Surrogate-model predictions

Task: estimate the ML-predicted HSE06 result for a nearest-neighbor pair of a F interstitial and substitutional Fe on the Al sublattice in α-Al2O3 (remark: shallow levels aren't counted).
Answer: transition level below conduction band (0/-1) 5.98 eV

Task: estimate the ML-estimated HSE06 result for the first-neighbour pair formed by a single Na atom replacing Hf and the Cr_i defect in monoclinic HfO2 (remark: shallow levels aren't counted).
Answer: charge transition level (-1/-2) below the conduction band minimum 2 eV

Q: What does ML-HSE06 give for a complex of iodine on the nitrogen site and a Be_i interstitial in cubic BN (remark: shallow levels aren't counted)?
A: The +4/+2 transition level relative to the CBM (downward) is 3.32 eV.